These calculated values have been blurred a little, so none is exact

| compound | symmetry | case | theory | complex binding energy (isolated defects minus complex) for EF = Ev + Eg/2 [eV] |
|---|---|---|---|---|
| 4H-SiC | P6₃mc, #186 | Mg-vacancy pair (Mg_Si–Va_C) | approximate HSE06 | 3.27 |
| zinc-blende SiGe | F-43m | B on Ge's site next to interstitial O, an ordered alloy | approximate HSE06 | 0.92 |